Estimates, from a fitted model

Columns: ML-estimated α_L [10⁻⁶/K]; ML-estimated thermal conductivity [W/(cm K)]; ML-estimated Young's modulus [gigapascals]; ML-estimated atomic volume [Å³]; ML-estimated fusion temperature [K]
Pr3SiBC4 | 8.9, 0.12, 160, 15.40, 2000
SiTe2RuO10 | 8.2, 0.050, 130, 12.32, 1100
Ca2FeH6 | 15.8, 0.042, 120, 9.69, 1400
Fe(BO2)3 | 6.0, 0.14, 280, 8.43, 1300
Lu2B4P | 7.7, 0.25, 300, 11.90, 2400
Nb0.11Mo0.89 | 5.6, 1.1, 320, 15.73, 2700
Sr3Ir2(GeO4)3 | 8.4, 0.029, 130, 13.37, 1800
Ho2Zr3Si6N14 | 4.7, 0.048, 260, 11.82, 2200
K2Ni2TeO6 | 20.2, 0.031, 90, 14.17, 1600
Be3Ge5SN8 | 4.1, 0.15, 260, 11.14, 1800
Ag2IrO3 | 7.3, 0.034, 73, 13.04, 1200
Ti4Pd11W3 | 10.3, 0.22, 240, 14.86, 1700
Cd0.1TePb0.9 | 20.6, 0.012, 58, 33.0, 1100
TiZrN2 | 8.6, 0.49, 410, 10.90, 3100
BeCd3GeP4 | 8.4, 0.028, 100, 20.4, 1200
Nd2ZnO4 | 10.7, 0.028, 150, 14.39, 1900
Hf0.96Zr0.04C | 7.2, 0.34, 440, 12.79, 4000
Cs9Fe7CO3F28 | 21.2, 0.012, 36, 17.46, 830
Al4SiN4 | 4.2, 0.19, 290, 11.29, 2200
Ca0.24Sr0.76MoO4 | 13.3, 0.031, 90, 14.12, 1700
AsIF8 | 30.0, 0.010, 19, 15.76, 330
Gd4Ag9As3O16 | 11.1, 0.014, 76, 14.42, 1400
Nb1.7Zr0.3AlC | 8.0, 0.25, 280, 14.64, 2400
ZnCl | 31.8, 0.028, 25, 24.3, 560